Estimates, from a fitted model

For each compound: ML-estimated Poissons ratio; ML-estimated Youngs modulus [GPa]; ML-estimated formation enthalpy [eV/atom]; ML-estimated Debye temperature [K]
Ba3CaMnO6 = 0.27 140 -2.8 353
RbI0.9Cl0.1 = 0.30 14 -1.8 113
AlIn3Sb2As2 = 0.29 67 -0.25 238
Sr3Nb2NiO9 = 0.28 200 -3.0 471
Cu0.01Ni0.99O = 0.28 230 -1.2 591
Rh0.02Co0.98 = 0.31 210 -0.01 449
KBiTe2 = 0.26 40 -0.61 166
Ti4BO3 = 0.24 320 -2.4 718